Properties predicted by machine learning for real and hypothetical materials:

formula  theory  remark  result
fcc copper(100)/orthorhombic Bi$_{2}$MoO$_{6}$(100) stack  ML-r²SCAN+rVV10  this method failed a lab check  work of separation 1.1 J/m^2
AgFe on amorphous HfO2  ML-r2SCAN  a learned potential made the glass  unrelaxed W$_{ad}$ 0.5 J/m^2